Surrogate-model predictions

Task: estimate the ML-estimated HSE06 result for Sn on Al's site next to Zn on Al's site in alpha-Al2O3.
Answer: fixed-charge binding energy (q = -2) -0.3 eV

Task: estimate the estimated HSE06 result for the Nb_Hf-Ta_Hf complex in m-HfO2.
Answer: complex binding energy with E_F at the conduction band's bottom -0.07 eV

Q: What does surrogate HSE06 give for Al occupying one C site paired with interstitial F at nearest-neighbour distance in 4H-SiC [P63mc] (remark: shallow levels aren't counted)?
A: The transition level above valence band (+2/+1) is 0.76 eV.

Q: What does ML-estimated HSE06 give for an Al_N substitution next to a Na interstitial in wurtzite AlN (remark: shallow levels aren't counted)?
A: The ε(+4/+3) − E_V is 1.44 eV.

Task: estimate the estimated HSE06 result for the La_Ga substitutional defect in the first coordination shell of substitutional Zn on the Ga site in wurtzite GaN.
Answer: binding energy (positive if they attract) (La_Ga(0) + Zn_Ga(0) → La_Ga–Zn_Ga(0)) 0.56 eV

Task: estimate the ML-predicted r2SCAN result for interstitial Au atoms, q = +1 in monoclinic ZrO2.
Answer: migration energy 2.4 eV

Task: estimate the ML-predicted HSE06 result for antimony replacing a hafnium atom next to silicon on the oxygen site in Hf0.5Zr0.5O2 in hafnia's polar orthorhombic form, with Hf and Zr in alternate (001) planes.
Answer: binding energy for Sb_Hf(+1) + Si_O(+4) → Sb_Hf–Si_O(+5) 0.24 eV

Task: estimate the ML-estimated HSE06 result for a nearest-neighbor pair of a Fe_i interstitial and aluminum in place of one silicon atom in α-quartz SiO2.
Answer: energy gain upon Al_Si(-1) + Fe_i(0) → Al_Si–Fe_i(-1) 0.21 eV